Surrogate-model predictions

ML-estimated r²SCAN+rVV10 predicts that Ga<sub>2</sub>AsP (001) [zincblende (100)] with a Nb (111) overlayer (remark: this method failed a lab check: work of separation) has a work of separation (WoS) of 3.69 J/m^2.
ML-estimated r²SCAN+rVV10 gives Mg<sub>4</sub>Nb<sub>2</sub>O<sub>9</sub> (0001) with a Cu<sub>3</sub>Au (111) overlayer (remark: this method failed a lab check: work of separation) a work of separation (WoS) of 0.77 J/m^2.
ML-estimated r²SCAN+rVV10 predicts that AlF<sub>3</sub> (10-14) with an Al (111) overlayer (remark: this method failed a lab check: work of separation) has a work of separation (WoS) of 0.34 J/m^2.
ML-estimated r²SCAN+rVV10 predicts that Al3Sc(111) on MoO2(−101) (tugarinovite structure) (remark: this method has passed no lab check, and failed one on pairs that react) has an interfacial cleavage energy of 2.58 J/m^2.
ML-estimated r²SCAN+rVV10 gives Nd<sub>2</sub>O<sub>2</sub>S (0001) with a Ti<sub>3</sub>InN (111) overlayer (remark: this method failed a lab check: work of separation) a work of separation (WoS) of 1.73 J/m^2.
ML-estimated r²SCAN+rVV10 predicts that DyCl<sub>3</sub> (001) with a Sr<sub>2</sub>Nb<sub>2</sub>O<sub>7</sub> (010) overlayer has a work of separation (WoS) of 0.28 J/m^2.
ML-estimated r²SCAN+rVV10 gives GdTaO<sub>4</sub> (001) with a Si<sub>3</sub>Ge (112) [diamond structure (110)] overlayer a work of separation (WoS) of 1.24 J/m^2.
ML-estimated r²SCAN+rVV10 gives P63mc ZnO(10-10) on I4/mmm K2HgO2(001) a work of separation (WoS) of 0.45 J/m^2.
ML-estimated r²SCAN+rVV10 predicts that Au (111)/MgB-terminated MgB<sub>2</sub> (10−14) (remark: this method has passed no lab check, and failed one on pairs that react) has an interfacial cleavage energy of 2.4 J/m^2.
ML-estimated r²SCAN+rVV10 predicts that BaPdS<sub>2</sub> (110) with a TiSi<sub>2</sub> (010) [Fddd] overlayer (remark: this method failed a lab check: work of separation) has a work of separation (WoS) of 1.13 J/m^2.
ML-estimated r²SCAN+rVV10 gives Pb (111) with a MnAs (10-10) overlayer a work of separation (WoS) of 0.89 J/m^2.
ML-estimated r²SCAN+rVV10 predicts that P4/mcc NbTe4(110) on I4/mmm WSi2(001) has a work of separation (WoS) of 1.02 J/m^2.
ML-estimated r²SCAN+rVV10 predicts that C2221 Y3TaO7(010) on Pbcn BiVO4(010) has a work of separation (WoS) of 1.28 J/m^2.
ML-estimated r²SCAN+rVV10 predicts that P63mc CuI(11-20) on F-43m HoAuSn(110) has a work of separation (WoS) of 1.02 J/m^2.
ML-estimated r²SCAN+rVV10 gives LiO (0001) with a Ru (10-11) overlayer (remark: this method failed a lab check: work of separation) a work of separation (WoS) of 0.97 J/m^2.
ML-estimated r²SCAN+rVV10 predicts that K<sub>2</sub>Te (110) with a V<sub>3</sub>B<sub>2</sub> (201) overlayer (remark: this method failed a lab check: work of separation) has a work of separation (WoS) of 0.95 J/m^2.
ML-estimated r²SCAN+rVV10 predicts that Hf (0001) with a Pd<sub>4</sub>S (110) overlayer has a work of separation (WoS) of 4.97 J/m^2.
ML-estimated r²SCAN+rVV10 gives CaWO<sub>4</sub> (112) with a Pt<sub>3</sub>Ge<sub>2</sub> (100) overlayer (remark: this method failed a lab check: work of separation) a work of separation (WoS) of 0.79 J/m^2.
ML-estimated r²SCAN+rVV10 predicts that FeAs<sub>2</sub> (001) with a PdCu<sub>3</sub> (111) overlayer (remark: this method failed a lab check: work of separation) has a work of separation (WoS) of 2.53 J/m^2.
ML-estimated r²SCAN+rVV10 gives hexagonal GaN (11-20) with a LaGaO<sub>3</sub> (001) overlayer a work of separation (WoS) of 1.61 J/m^2.
ML-estimated r²SCAN+rVV10 predicts that Au<sub>2</sub>O<sub>3</sub> (100) with a Ca<sub>2</sub>SnO<sub>4</sub> (101) overlayer has a work of separation (WoS) of 1.75 J/m^2.
ML-estimated r²SCAN+rVV10 gives fcc Co (100) with a Hf (0001) overlayer a work of separation (WoS) of 4.77 J/m^2.
ML-estimated r²SCAN+rVV10 predicts that Au (110) with a MgCu<sub>2</sub> (110) overlayer has a work of separation (WoS) of 3.31 J/m^2.
ML-estimated r²SCAN+rVV10 gives AuBr (001) with a Ti<sub>3</sub>AlN (100) overlayer (remark: this method failed a lab check: work of separation) a work of separation (WoS) of 1.39 J/m^2.